formula	space group	method	SOC-induced valence-band spin splitting [meV]
tetragonal Zr2H15NO27	P4mm	ML-r2SCAN with spin–orbit coupling	0.01
tetragonal Sr3Si2	P43212	ML-r2SCAN with spin–orbit coupling	4.69